Estimated by a model fitted to DFT

## SnO2 (P42/mnm), Fe migration by the interstitial mechanism, rutile, charge +4
ML-HSE06 results
migration barrier: 1.31 eV

## corundum (aluminum oxide), complex formed by Li incorporated on the Al sublattice and Be incorporated on the Al sublattice
surrogate HSE06 results
binding energy (positive if they attract) (Be_Al(+1) + Li_Al(0) → Be_Al–Li_Al(+1)): 0.98 eV

## MoS2 (P63/mmc), Ru migration by the interstitial mechanism, bulk 2H, charge +2
ML-predicted r2SCAN results
migration barrier: 1.36 eV

## monoclinic gallium(III) oxide, complex formed by vanadium in an interstitial position and Li incorporated on the Ga sublattice
surrogate HSE06 results
binding energy (positive if they attract) (Li_Ga(-2) + vanadium_i(+2) → Li_Ga–vanadium_i(0)): 2.56 eV

## gallium(III) nitride, complex formed by F incorporated on the N sublattice and C incorporated on the Ga sublattice
ML-estimated HSE06 results
binding energy (positive if they attract) (C_Ga(+1) + F_N(+2) → C_Ga–F_N(+3)): 0.68 eV

## 4H-silicon carbide, complex formed by Mg incorporated on the Si sublattice and Be incorporated on the C sublattice
ML-predicted HSE06 results
remark: shallow levels aren't counted
transition level above valence band (0/-1): 1.21 eV

## α-quartz SiO2 (P3221), interstitial Li next to interstitial Li
surrogate HSE06 results
binding energy (positive if they attract) (Li_i(-1) + Li_i(+1) → Li_i–Li_i(0)): 2.42 eV

## zircon (ZrSiO4), complex formed by a Zr-site vacancy and Cl incorporated on the O sublattice
estimated HSE06 results
remark: shallow levels aren't counted
transition level below conduction band (-1/-3): 4.36 eV

## fluorite-type cobalt disilicide (Fm-3m, No. 225), diffusion of Si-site Sn via Si vacancies
ML-predicted r2SCAN results
migration barrier: 2.08 eV

## zinc-blende ZnS (F-43m), Ga on Zn's site next to P on S's site
surrogate HSE06 results
binding energy (positive if they attract) (Fermi level at mid-gap): 0.99 eV

## HfZrO4 (Pc), C on Zr's site next to interstitial Co, an ordered alloy
ML-predicted HSE06 results
binding energy (positive if they attract) (Fermi level at mid-gap): 1.63 eV

## zinc-blende InP (F-43m), C on P's site next to Fe on In's site
ML-estimated HSE06 results
binding energy (positive if they attract) (C_P(-1) + Fe_In(0) → C_P–Fe_In(-1)): 0.04 eV

## aluminum nitride, complex formed by Ti incorporated on the Al sublattice and Sr incorporated on the Al sublattice
ML-estimated HSE06 results
binding energy (positive if they attract) (Sr_Al(+1) + Ti_Al(+1) → Sr_Al–Ti_Al(+2)): 0.01 eV

## hexagonal La2O3 (P-3m1), C on O's site next to C on O's site
ML-HSE06 results
binding energy (positive if they attract) (C_O(+2) + C_O(+4) → C_O–C_O(+6)): 1.92 eV

## zinc telluride, complex formed by Si incorporated on the Zn sublattice and O incorporated on the Te sublattice
estimated HSE06 results
remark: shallow levels aren't counted
transition level above valence band (0/-2): 2.2 eV

## HfO2 (Pca21), Al on Hf's site next to Ni on Hf's site
ML-estimated HSE06 results
remark: shallow levels aren't counted
transition level above valence band (0/-1): 1.41 eV

## zinc(II) oxide, complex formed by Mg incorporated on the Zn sublattice and B incorporated on the Zn sublattice
ML-estimated HSE06 results
binding energy (positive if they attract) (between neutral defects): 0.04 eV

## C (Fd-3m), Re on C's site next to Zn on C's site
estimated HSE06 results
binding energy (positive if they attract) (Fermi level at the valence band's top): 3.01 eV

## magnesia, diffusion of Mg-site Ti via Mg vacancies, q = -1
surrogate r2SCAN results
migration barrier: 2.84 eV

## sinoite (disilicon dinitride oxide), complex formed by Na incorporated on the Si sublattice and Mn incorporated on the Si sublattice
ML-estimated HSE06 results
binding energy (positive if they attract) (Fermi level at the valence band's top): 0.28 eV

## GaAs (F-43m), C migration by the interstitial mechanism, zinc-blende, charge -2
ML-estimated r2SCAN results
migration barrier: 1.21 eV

## zinc-blende AlAs (F-43m), P on As's site next to Zr on Al's site
ML-estimated HSE06 results
remark: shallow levels aren't counted
transition level above valence band (0/-1): 1.98 eV

## anatase titania (I41/amd, No. 141), diffusion of Ti-site Cu via Ti vacancies, q = -6
surrogate r2SCAN results
migration barrier: 1.97 eV

## cubic calcium fluoride, complex formed by Mg incorporated on the Ca sublattice and K incorporated on the Ca sublattice
estimated HSE06 results
remark: shallow levels aren't counted
transition level above valence band (0/-1): 1.59 eV

## bixbyite yttria, complex formed by La incorporated on the Y sublattice and C incorporated on the O sublattice
ML-HSE06 results
binding energy (positive if they attract) (between neutral defects): 0.32 eV

## gold, diffusion of Au-site Ba via Au vacancies
ML-r2SCAN results
migration barrier: 1.78 eV

## h-boron nitride (P63/mmc, No. 194), complex formed by Cd incorporated on the B sublattice and Be incorporated on the B sublattice
ML-predicted HSE06 results
remark: shallow levels aren't counted
transition level above valence band (0/-1): 1.61 eV

## silicon, complex formed by substitutional Se and substitutional Ag
surrogate HSE06 results
binding energy (positive if they attract) (Ag_Si(-1) + Se_Si(0) → Ag_Si–Se_Si(-1)): 2.07 eV

## bixbyite indium(III) oxide (Ia-3, No. 206), complex formed by W incorporated on the In sublattice and As incorporated on the In sublattice
ML-estimated HSE06 results
binding energy (positive if they attract) (Fermi level at the host's own trapped hole's level): -1.43 eV

## CuAu-type In0.5Ga0.5As, complex formed by Zn incorporated on the Ga sublattice and Sc incorporated on the In sublattice, compositionally ordered alloy
ML-estimated HSE06 results
binding energy (positive if they attract) (Sc_In(0) + Zn_Ga(-1) → Sc_In–Zn_Ga(-1)): -0.02 eV

## beta-silicon nitride (P63/m, No. 176), complex formed by Sn incorporated on the Si sublattice and a Si antisite on the N site
ML-predicted HSE06 results
remark: shallow levels aren't counted
transition level below conduction band (+1/-1): 3.16 eV

## monoclinic zirconium dioxide (P21/c, No. 14), complex formed by vanadium in an interstitial position and Ga incorporated on the O sublattice
ML-predicted HSE06 results
binding energy (positive if they attract) (Ga_O(+5) + vanadium_i(+2) → Ga_O–vanadium_i(+7)): -1.15 eV